Machine-learning estimates, not calculations

ML-r²SCAN+rVV10 predicts that a CaI<sub>2</sub>(0001) [P-3m1]/FeGa<sub>3</sub>(111) [P4<sub>2</sub>/mnm] stack has an ideal work of separation of 0.29 J/m^2.

ML-r²SCAN+rVV10 predicts that an Os(0001) [P6<sub>3</sub>/mmc]/LaBi(100) [Fm-3m] stack has an ideal work of separation of 2.49 J/m^2.

ML-r²SCAN+rVV10 gives an AgCuS(001) [Cmcm]/BiO<sub>2</sub>(111) [C2/c] stack an ideal work of separation of 1.48 J/m^2.

ML-r²SCAN+rVV10 gives I4/mmm In(101) on P6/mmm ZrB2(0001) an ideal work of separation of 3.32 J/m^2.

ML-r²SCAN+rVV10 gives P-6m2 WN(10-12) on F-43m GaAs(100) (remark: this method failed a lab check: work of separation) an ideal work of separation of 3.16 J/m^2.

ML-r²SCAN+rVV10 predicts that a CuAl(10-1) [C2/m]/Si<sub>2</sub>N<sub>2</sub>O(110) [Cmc2<sub>1</sub>] stack (remark: this method failed a lab check: work of separation) has an ideal work of separation of 1.86 J/m^2.

ML-r²SCAN+rVV10 predicts that a Gd<sub>2</sub>BiO<sub>2</sub>(001) [I4/mmm]/ScSi(111) [Cmcm] stack has an ideal work of separation of 1.78 J/m^2.

ML-r²SCAN+rVV10 gives the TiAl(101)/Sn-terminated CaSnO<sub>3</sub>(010) (orthorhombic perovskite type) interface (remark: this method failed a lab check: a work of adhesion's change between two substrates) an ideal work of separation of 3.62 J/m^2.

ML-r²SCAN+rVV10 gives a V<sub>3</sub>Sn(110) [Pm-3n]/NbRh<sub>3</sub>(111) [Pm-3m] stack an ideal work of separation of 5.08 J/m^2.

ML-r²SCAN+rVV10 gives R-3m Cs2O(0001) on I-42d SiO2(110) an ideal work of separation of 0.53 J/m^2.

ML-r²SCAN+rVV10 gives the Ba(110)/ZrO<sub>2</sub>(100) (polar orthorhombic hafnia structure) interface (remark: this method failed a lab check: a work of adhesion's change between two substrates) an ideal work of separation of 1.4 J/m^2.

ML-r²SCAN+rVV10 predicts that I4/mmm In(101) on F-43m AlAs(110) (remark: this method failed a lab check: work of separation) has an ideal work of separation of 0.73 J/m^2.